Estimates, from a fitted model

ML-estimated bandgap [eV]
HgAg2(PO3)2: 3.28
Ga0.61Y0.39N [P63mc]: 3.20
Mg4P3: 1.61
SrMn0.97Fe0.03O3: 2.34
Cs2K6Ge3Te14: 1.25
In5Sb4P: 0.24
PrCuPO5: 2.80
Cu4As0.18P2.82Se4: 1.55
La0.19Ti1.81N0.66O2.28: 0.33
Sc2TeS2O10: 4.53
CaBiO2F: 3.52
RbInW3O8: 1.36
CaH2CCl3: 5.93
MgCu2GeSe4 [I-4]: 1.60
SbHg3BrS4: 2.27
Lu0.1Yb0.9VO4: 3.77